Rough figures, taken from calculations and perturbed at random

When the La_Zr substitutional defect and the V_O defect on neighbouring sites in monoclinic ZrO2 is calculated with approximate HSE06, the 0/-1 level below the conduction band minimum is 1.06 eV.